Machine-learning estimates, not calculations

According to ML-estimated r²SCAN+rVV10, GdNbO4 (22-1) [C2/c]/Er2O2Se (0001) [P-3m1] has a work of separation of 1.64 J/m².

At the ML-estimated r²SCAN+rVV10 level, P-31m PbSb2O6(10-11) on Fd-3m Ge(111) shows a work of separation of 1.64 J/m².

At the ML-estimated r²SCAN+rVV10 level, TaRu (110) [P4/mmm]/ZrTe (10-10) [P-6m2] shows a work of separation of 1.8 J/m².

At the ML-estimated r²SCAN+rVV10 level, InP (111)A [F-43m]/MoS2 (0001) [P6_3/mmc] shows a work of separation of 0.32 J/m².